Properties predicted by machine learning for possibly hypothetical materials (not calculations).

ML-r²SCAN run on amorphous SiO2/HfO2 with a mixed-oxide dipole layer (75% Te, 25% Sc) (remark: a learned potential made the glass; this method failed a lab check; the HfO2 is largely crystalline) finished: gate threshold voltage shift = -0.703 V
ML-r²SCAN run on amorphous SiO2/HfO2 with a mixed-oxide dipole layer (75% Al, 25% V) (remark: a learned potential made the glass; this method failed a lab check; the HfO2 is largely crystalline) finished: gate threshold voltage shift = 0.123 V
ML-r²SCAN run on amorphous SiO2/HfO2 with a mixed-oxide dipole layer (75% Gd, 25% Ga) (remark: a learned potential made the glass; this method failed a lab check; the HfO2 is largely crystalline) finished: gate threshold voltage shift = -0.345 V
ML-r²SCAN run on amorphous SiO2/HfO2 with a mixed-oxide dipole layer (75% Pr, 25% Al) (remark: a learned potential made the glass; this method failed a lab check; the HfO2 is largely crystalline) finished: gate threshold voltage shift = -0.479 V